Estimated by a model fitted to DFT

## hexagonal NbB₂ (101̄1)/cubic Ni₃Ge (110)
surrogate r2SCAN+rVV10 results
work of separation W_sep: 4.34 J m⁻²